Estimates, from a fitted model

ML-estimated thermal conductivity [W/(cm K)]
Ag$_{3}$NbS$_{3.42}$Sb$_{0.58}$ is 0.00480
CoGeSi is 0.433
Sc$_{0.75}$Yb$_{1.25}$Si$_{2}$O$_{7}$ is 0.0424
RbAg$_{2}$I$_{3}$ is 0.00164
Ba$_{2}$Sr$_{2}$Bi$_{2}$O is 0.0078
Co$_4$CeP$_{12}$ is 0.132
Ge0.25Pb0.75Se is 0.0079
Na$_{4}$Ti$_{2}$PO$_{4}$F$_{9}$ is 0.0156
K$_{3}$GeSe$_{4}$ [I-42m, no. 121] is 0.0097
CdAsHO$_{3}$ is 0.0140
LiTmGeS4 [Pnma] is 0.0166
TbAuBi is 0.0155
K$_{9}$Ti$_{2}$IrN$_{6}$O$_{19}$ is 0.0116
Y$_{2}$PdO$_{4}$ is 0.0498
Mg2BaGa2As4 is 0.0155
Sc2GeO4 [Fd-3m] is 0.0427
AsCl5 [P63/mmc] is 0.0132
AgNdSeO [P4/nmm] is 0.0169
TlAlTe2 [I4/mcm] is 0.0061
CuDySCl$_{2}$ is 0.0102
SbSe is 0.0103
Sc0.96Yb0.04BO3 is 0.179
Ca$_{4}$InBi$_{3}$O$_{10}$ is 0.0140
trigonal YbCa$_2$Sb$_2$ [P$\bar{3}$m1] is 0.0183
Cd$_{2}$HgSe$_{3}$ is 0.0137
Al$_{0.89}$Ga$_{1.11}$O$_{3}$ is 0.115
Ta2PtS7 is 0.107
Nd$_{1.75}$La$_{0.25}$BiN is 0.0156
SrBr$_{0.1}$Cl$_{1.9}$ is 0.0150
PrRb$_6$Cl$_9$ is 0.0068
CrGaO$_{3}$ is 0.068
La$_{2}$Te$_{2}$O$_{7}$ is 0.0178